Rough figures, taken from calculations and perturbed at random

Interstitial molybdenum diffusion in ZnO (zinc oxide) (+4 charge state, unpaired electrons: 2) was studied in approximate r²SCAN (remark: In r2SCAN a form with the displaced host atom further from the guest, or the host further rearranged, lies up to 0.8 eV below the lowest compact form), where its 2D migration barrier in the (0 0 1) plane equals 1.21 eV.

Within approximate HSE, N on O's site next to interstitial H in bixbyite In2O3 (Ia-3) is found to have a pair binding energy for (N_O-Hᵢ) (q = 0) from N_O (q = -1) + Hᵢ (q = +1) (energy released on pairing) of 1.09 eV.

Within approximate HSE, the carbon–chlorine complex (C_Al–Cl_O) in alpha-alumina (remark: C_Al–Cl_O can rearrange into a lower defect) is found to have a pair binding energy for (C_Al-Cl_O) (q = +1) from C_Al (q = 0) + Cl_O (q = +1) (energy released on pairing) of 1.74 eV.

Interstitial manganese diffusion in CdTe (cadmium telluride) (+2 charge state, unpaired electrons: 5) was studied in approximate r²SCAN (remark: The lowest form's or the saddle's largest moves, in the smaller cell and then in HSE06, add up to over 0.8 Å, so HSE06's value is less sure), where its barrier to long-range migration in three dimensions equals 1.23 eV.

Within approximate HSE, the vacancy–vacancy complex (V_O–V_O) in α-tin monoxide (#129) is found to have a pair binding energy for Fermi level at the valence band maximum (energy released on pairing) of 0.33 eV.

The nitrogen–titanium complex (N_O–Ti_Hf) in monoclinic hafnium oxide was studied in approximate HSE (remark: the host may rearrange around N_O–Ti_Hf(+5); N_O(+5) may not be converged), where its pair binding energy for (N_O-Ti_Hf) (q = +5) from N_O (q = +5) + Ti_Hf (q = 0) (energy released on pairing) equals 1.06 eV.

The silicon–vacancy complex (Si_C–V_C) in 4H-silicon carbide (#186) was studied in approximate HSE (remark: Si_C–v_C(-2) can rearrange into a lower defect; Si_C–v_C can rearrange into a lower defect), where its pair binding energy for (Si_C-V_C) (q = -2) from Si_C (q = 0) + V_C (q = -2) (energy released on pairing) equals 1.05 eV.

The selenium–vacancy complex (Se_S–V_S) in 2H-molybdenum disulfide (#194) was studied in approximate HSE, where its pair binding energy for (Se_S-V_S) (q = 0) from Se_S (q = 0) + V_S (q = 0) (energy released on pairing) equals -0.15 eV.

Ge on La's site next to interstitial O in hexagonal La2O3 (P-3m1) was studied in approximate HSE, where its E_CBM - E(+/-) equals 3.06 eV.

Cu migration by the vacancy mechanism in ZnTe (F-43m) (zinc-blende, on Zn's site, paired with a vacancy of Zn, charge -3) was studied in approximate r²SCAN (remark: The guest and the vacancy have formal charges of one sign, so they may repel, and be kept together only by the definition), where its barrier to long-range migration in three dimensions equals 0.62 eV.

Sc on Zr's site next to Ti on Zr's site in monoclinic ZrO2 (P21/c) was studied in approximate HSE (remark: the host may rearrange around Sc_Zr–Ti_Zr(+1); the host may rearrange around Sc_Zr–Ti_Zr(+2)), where its E(2+/+) - E_VBM equals 0.43 eV.

Within approximate HSE, Ge on Y's site next to Ge on Y's site in cubic Y2O3 (Ia-3) is found to have an E_CBM - E(2+/0) of 2.67 eV.

The germanium–sodium complex (Ge_Si–Naᵢ) in Si (silicon) was studied in approximate HSE, where its pair binding energy for (Ge_Si-Naᵢ) (q = +1) from Ge_Si (q = 0) + Naᵢ (q = +1) (energy released on pairing) equals 0.04 eV.

The carbon–tin complex (C_As–Sn_In) in CuAu-type As₂GaIn (ordered alloy) was studied in approximate HSE, where its pair binding energy for Fermi level in the middle of the gap (energy released on pairing) equals 0.31 eV.

Within approximate r²SCAN, W migration by the vacancy mechanism in Al (Fm-3m) (fcc, on Al's site, paired with a vacancy of Al) is found to have a barrier to long-range migration in three dimensions of 2.81 eV.

The tellurium–vacancy complex (Te_As–V_Ga) in GaAs (gallium arsenide) was studied in approximate HSE (remark: v_Ga can rearrange into a lower defect), where its pair binding energy for (Te_As-V_Ga) (q = -2) from Te_As (q = +1) + V_Ga (q = -3) (energy released on pairing) equals 1.15 eV.